Rough figures, taken from calculations and perturbed at random.

If approximate DFT-r2SCAN is used for the P impurity in Ni at T = 450 K, the resulting strongest segregation energy is -1.2 eV.
The approximate dielectric-dependent hybrid + SOC prediction for the valence band step from SrSnO3 to BaHf0.5Ti0.5O3 of BaHf0.5Ti0.5O3/SrSnO3 on KNbO3(001) is about 0.52 eV.
The three-dimensional migration energy obtained with approximate DFT-HSE06 for diffusion of Si-site Sn via Si vacancies in elemental silicon (neutral) (remark: In r2SCAN, at the lowest form, the triplet lies only +0.04 eV from the closed shell before it relaxes, and it has a path only in the smaller cell) is 1.81 eV.
For a defect pair of a N substitutional on O and a Si substitutional on Al in rhombohedral lanthanum aluminium oxide, the binding energy Eb for n-type limit, EF = Ec (energy released on pairing) expected from approximate DFT-HSE06 is 0.61 eV.
Approximate DFT-HSE06 binding energy Eb for neutral pair from neutral constituents (energy released on pairing) for a defect pair of a Nb substitutional on Ti and an O-site vacancy in tetragonal strontium titanium trioxide (I4/mcm) (remark: sensitive to the host's soft mode; the perfect host can distort, which the reference lacks): -0.52 eV.
With the approximate HSE06 + SOC functional, the conduction band step from In0.6875Ga0.3125Sb to InSb for an InGaSb (68.75% In)/InSb heterostructure on InP0.125Sb0.875(001) (remark: a layer has next to no gap) works out to 0.27 eV.
The approximate DFT-HSE06 number for the binding energy Eb for neutral pair from neutral constituents (energy released on pairing) of a defect pair of a B substitutional on Al and a S substitutional on N in aluminium nitride is 0.7 eV.
